Approximate values from a learned model for real and hypothetical materials (not first-principles results).

With ML-r2SCAN+rVV10, we obtain for 59TeO$_{2}$·41HfO$_{2}$ glass (remark: a learned potential made the glass) a Young's modulus of 64 GPa. Calculations on Ga$_{22}$Ge$_{23}$Se$_{55}$ glass with ML-r2SCAN+rVV10 (remark: a learned potential made the glass) yield a Young's modulus of 33 GPa. With ML-r²SCAN, we obtain for non-crystalline Hf$_{31}$W$_{27}$Al$_{27}$B$_{15}$ (remark: a learned potential made the glass; the modulus is about 15% above a fully relaxed glass's) a Young's modulus of 162 GPa. Calculations on Si$_{57}$C$_{30}$N$_{13}$ glass (mass density 2.417 g cm⁻³) with ML-r2SCAN+rVV10 (remark: a learned potential made the glass) yield a Young's modulus of 171 GPa. Calculations on amorphous As57La28Ba15 oxynitride with 17% N with ML-r2SCAN+rVV10 (remark: a learned potential made the glass) yield a Young's modulus of 57 GPa. Calculations on amorphous Si47Al31Y14Sc8 oxide with ML-r2SCAN+rVV10 (remark: a learned potential made the glass) yield a Young's modulus of 93 GPa. With ML-r2SCAN+rVV10, we obtain for Sb$_{41}$Se$_{59}$ glass (remark: a learned potential made the glass) a Young's modulus of 19 GPa. Calculations on 32.3Al$_{2}$O$_{3}$·42.5SiO$_{2}$·21.3Y$_{2}$O$_{3}$·3.9B$_{2}$O$_{3}$ glass with ML-r2SCAN+rVV10 (remark: a learned potential made the glass) yield a Young's modulus of 103 GPa. Calculations on amorphous Si86Nb14 oxide with ML-r2SCAN+rVV10 (remark: a learned potential made the glass) yield a Young's modulus of 62 GPa. With ML-r2SCAN+rVV10, we obtain for 63.3Ta$_{2}$O$_{5}$·33.3ZrO$_{2}$·3.3Nb$_{2}$O$_{5}$ glass (remark: a learned potential made the glass) a Young's modulus of 97 GPa. Calculations on W$_{43}$Al$_{14}$Te$_{43}$ glass with ML-r2SCAN+rVV10 (remark: a learned potential made the glass) yield a Young's modulus of 55 GPa. With ML-r2SCAN+rVV10, we obtain for 75.7TiO$_{2}$·18.3Ta$_{2}$O$_{5}$·5.9BaO glass (remark: a learned potential made the glass) a Young's modulus of 104 GPa. Calculations on 61.5TeO$_{2}$·34.4SiO$_{2}$·4.2Ga$_{2}$O$_{3}$ glass with ML-r2SCAN+rVV10 (remark: a learned potential made the glass) yield a Young's modulus of 51 GPa. With ML-r2SCAN+rVV10, we obtain for amorphous Bi38H24C38 at 2.361 g/cm³ (remark: a learned potential made the glass) a Young's modulus of 78 GPa. With ML-r2SCAN+rVV10, we obtain for Si$_{17}$B$_{9}$N$_{21}$H$_{53}$ glass (mass density 1.552 g cm⁻³) (remark: a learned potential made the glass) a Young's modulus of 35 GPa. Calculations on 44WO$_{3}$·31SiO$_{2}$·25GeO$_{2}$ glass with ML-r2SCAN+rVV10 (remark: a learned potential made the glass) yield a Young's modulus of 41 GPa. Calculations on 73.9Ta$_{2}$O$_{5}$·13.9GeO$_{2}$·12.2TiO$_{2}$ glass with ML-r2SCAN+rVV10 (remark: a learned potential made the glass) yield a Young's modulus of 91 GPa. Calculations on amorphous Cr66Nb34 oxide with ML-r2SCAN+rVV10 (remark: a learned potential made the glass) yield a Young's modulus of 51 GPa. With ML-r2SCAN+rVV10, we obtain for 93P$_{2}$O$_{5}$·7Lu$_{2}$O$_{3}$ glass (remark: a learned potential made the glass) a Young's modulus of 55 GPa. With ML-r2SCAN+rVV10, we obtain for 72Ta$_{2}$O$_{5}$·15Nb$_{2}$O$_{5}$·13Al$_{2}$O$_{3}$ glass (remark: a learned potential made the glass) a Young's modulus of 88 GPa. Calculations on amorphous Zn52Si21W19N8 oxide with ML-r2SCAN+rVV10 (remark: a learned potential made the glass) yield a Young's modulus of 63 GPa. Calculations on amorphous Zr55Ti30Cu15 oxide with ML-r2SCAN+rVV10 (remark: a learned potential made the glass) yield a Young's modulus of 128 GPa. With ML-r2SCAN+rVV10, we obtain for amorphous Ge29Bi13Nb58 (remark: a learned potential made the glass) a Young's modulus of 113 GPa. With ML-r2SCAN+rVV10, we obtain for 62HfO$_{2}$·21SiO$_{2}$·17BaO glass (remark: a learned potential made the glass) a Young's modulus of 96 GPa.